Estimated by a model fitted to DFT

When Os (0001) deposited on PbWO4 (001) is calculated with ML-predicted r2SCAN+rVV10 (remark: this method failed a lab check: a work of adhesion's change between two substrates), the work of separation is 1.11 J/m².
When the orthorhombic Ni3B (010)/cubic TmAu (111) interface is calculated with ML-predicted r2SCAN+rVV10, the work of separation is 3.81 J/m².
When Pnma SrNbO3(010) on P4/mmm NbIr(110) is calculated with ML-predicted r2SCAN+rVV10, the work of separation is 3.82 J/m².
We ran ML-predicted r2SCAN+rVV10 on the hexagonal C (0001)/tetragonal Pr2O2Te (101) interface (remark: this method failed a lab check: work of separation) and found that its work of separation is 0.31 J/m².
We ran ML-predicted r2SCAN+rVV10 on Aem2 Ta3S2(010) on F-43m AlP(100) (remark: this method failed a lab check: work of separation) and found that its work of separation is 0.36 J/m².
We ran ML-predicted r2SCAN+rVV10 on P6/mmm NbB2(10-11) on F-43m ZnS(110) (remark: this method failed a lab check: work of separation) and found that its work of separation is 0.93 J/m².
When the cubic ZrRu (110)/trigonal PtSe2 (0001) interface is calculated with ML-predicted r2SCAN+rVV10, the work of separation is 2.22 J/m².
We ran ML-predicted r2SCAN+rVV10 on the monoclinic TaSe3 (10-1)/cubic Th (111) interface and found that its work of separation is 2.15 J/m².
When the cubic CoSi (110)/cubic CoO (100) interface is calculated with ML-predicted r2SCAN+rVV10 (remark: this method failed a lab check: work of separation), the work of separation is 1.38 J/m².
When the hexagonal AuSn (0001)/hexagonal YCo5 (0001) interface is calculated with ML-predicted r2SCAN+rVV10, the work of separation is 3.12 J/m².
When F-43m AlP(110) on I-42d CuAlS2(110) is calculated with ML-predicted r2SCAN+rVV10, the work of separation is 1.86 J/m².
When V (110) deposited on ThO2 (110) is calculated with ML-predicted r2SCAN+rVV10 (remark: this method failed a lab check: a work of adhesion's change between two substrates), the work of separation is 1.69 J/m².
When the tetragonal YSi2 (101)/rhombohedral Y2C (0001) interface is calculated with ML-predicted r2SCAN+rVV10, the work of separation is 2.63 J/m².
We ran ML-predicted r2SCAN+rVV10 on Al (001) deposited on rutile-structured SiO2 (110) (remark: this method failed a lab check: a work of adhesion's change between two substrates) and found that its work of separation is 0.95 J/m².
When the tetragonal Nb4O5 (100)/cubic Ar (100) interface is calculated with ML-predicted r2SCAN+rVV10 (remark: this method failed a lab check: work of separation), the work of separation is 0.35 J/m².
When the cubic LaPd3 (110)/tetragonal W5Si3 (110) interface is calculated with ML-predicted r2SCAN+rVV10, the work of separation is 3.62 J/m².